The numbers that follow are not calculations or measurements: all are machine-learned estimates of what the specified method would give. Some random noise has been added.

For the binding energy (positive if they attract) (between neutral defects) for As on the B site paired with P on the N site in h-BN (P6<sub>3</sub>/mmc), the surrogate HSE06 value is 2.4 eV.
For the F-Sc pair (F$_\text{i}$–Sc$_\text{i}$) in cubic calcium fluoride, the binding energy (positive if they attract) (between neutral defects) expected from surrogate HSE06 is 7.12 eV.
Surrogate HSE06 predicts the complex binding energy (positive means attraction) for neutral pair from neutral constituents for the As_O-Sc_i associate in cassiterite (SnO2) to be 1.08 eV.
Going by surrogate HSE06, the binding energy Eb (isolated defects minus complex) for neutral pair from neutral constituents for Se on O's site next to interstitial S in wurtzite ZnO (P63mc) should be about -0.4 eV.
For reference, the surrogate HSE06 binding energy of the complex (positive means attraction) for neutral defects for a defect pair of interstitial Cu and interstitial Ag in ZnSe is 0.61 eV.
Within surrogate HSE06, the Eb for neutral pair from neutral constituents (positive if bound) for a defect pair of a Te atom occupying an O lattice site and Ta in an interstitial position (Te_{O}–Ta_{i}) in zircon-type HfSiO4 comes to 1.2 eV.
Using surrogate HSE06, we find that the binding energy (positive if bound) for neutral pair from neutral constituents for O-site Cl complexed with a N interstitial (Cl_O–Nᵢ) in corundum (aluminum oxide) is about 3.62 eV.
Surrogate HSE06 predicts the binding energy (energy released on pairing) for neutral pair from neutral constituents for As_O–Be_Y in C-type Y2O3 to be about 2.50 eV.
For the Br–Cu complex (Br_O–Cu_i) in cuprite cuprous oxide, the surrogate HSE06 complex binding energy (energy released on pairing) for neutral defects is 0.12 eV.
The short answer is that the surrogate HSE06 binding energy (positive if they attract) (between neutral defects) for the Pt–vacancy complex (Pt_Zn–V_Zn) in cubic ZnTe is 1.62 eV.
In surrogate HSE06, the E_bind (neutral defects, positive if bound) associated with the chlorine-cobalt pair (Cl_S–Co_W) in 2H-tungsten(IV) sulfide is 2.49 eV.
Surrogate HSE06 puts the pair binding energy (neutral defects, positive if bound) for a vacancy of B next to Cr on B's site in cubic BAs (F-43m) at 1.34 eV.
Question: For the Be_Mg–Co_i center in magnesia, what is the association energy for neutral pair from neutral constituents (positive if bound) in surrogate HSE06? Answer: 3.39 eV.
